Crystal & Space group & Case & Functional & Remark & ΔH$_{f}$ of the defect at E$_{F}$ = E$_{VBM}$ + E$_{g}$/2 in its most favorable growth limit [eV] \\
\hline
La$_{3}$Si$_{6}$N$_{11}$ & No. 8 & substitutional B on the Si site (B$_\text{Si}$) & an ML model of the study of a defect (r²SCAN, against HSE06's band edges) & further charges may be stable & 1.31 \\